Estimated by a model fitted to DFT

Q: What does estimated HSE06 give for a complex of interstitial Cr and interstitial Cu in α-quartz SiO2?
A: The fixed-charge binding energy for Cr_i(+1) + Cu_i(+1) → Cr_i–Cu_i(+2) is -0.77 eV.

Q: What does ML-predicted r2SCAN give for Ti substituting Cd and migrating via a Cd vacancy with charge -2 in CdTe (F-43m) (zinc-blende)?
A: The kinetic barrier to long-range diffusion is 1.38 eV.